Surrogate-model predictions

When Lu on Hf's site next to interstitial Na in monoclinic HfO2 (P21/c) is calculated with surrogate HSE06 hybrid DFT, the pairing energy for neutral defects (positive means attraction) is 5.35 eV.